Approximate values: calculated results with some random noise added.

Within the approximate r2SCAN with HSE06 band edges approximation, the electron Schottky barrier for Si(100) with a BeAu overlayer (remark: this method failed its lab check) takes the value 0.5 eV.
According to approximate r2SCAN+rVV10 with HSE06 band edges, the electron Schottky barrier for CaAgP(10-10) [P-62m] covered by TiSi2(010) [Cmcm] (remark: this method failed a lab check: a barrier's change between two metals on one substrate) equals -0.2 eV.
The approximate r2SCAN+rVV10 with HSE06 band edges value of the electron Schottky barrier for the Bi(0001)/1L-PtS2 contact (remark: this method failed a lab check: a barrier's change between two contacts, against spectra) is 0.38 eV.
We report the approximate r2SCAN with HSE06 band edges electron Schottky barrier for Ge(100) with a Zr2Rh overlayer (remark: this method failed its lab check) as 0.29 eV.
If you need the electron Schottky barrier for ZnS(110) with a RuO2 overlayer (remark: this method failed a lab check: a barrier's change between two contacts on one III–V crystal; this method failed a lab check: a barrier's change between two nitrides or other such compounds on Si or Ge), approximate r2SCAN with HSE06 band edges gives 2.0 eV.
System: 3C-SiC(100) with a ScNi2Ga overlayer (remark: this method failed its lab check); functional: approximate r2SCAN with HSE06 band edges; electron Schottky barrier: 1.12 eV.
For reference, the approximate r2SCAN with HSE06 band edges electron Schottky barrier for SiGe(110) with a ScIr2 overlayer (remark: this method failed its lab check) is 0.75 eV.
We consider Im-3m Ta(110) on F-43m CdSe(110) (remark: this method failed a lab check: a barrier's change between two metals on one substrate), for which the approximate r2SCAN+rVV10 with HSE06 band edges electron Schottky barrier is 0.0 eV.
For the electron Schottky barrier of the W(110)–MgGa2O4(001) interface, approximate r2SCAN+rVV10 with HSE06 band edges yields about 1.0 eV.
Method: approximate r2SCAN with HSE06 band edges; property: electron Schottky barrier; structure: Si(110) with a C49-TiSi2 overlayer, with segregated Pd (remark: this method failed its lab check); value: about 0.3 eV.
If approximate r2SCAN+rVV10 with HSE06 band edges is used for Au(111) on MgWO4(010) (wolframite structure), the resulting electron Schottky barrier is 1.9 eV.
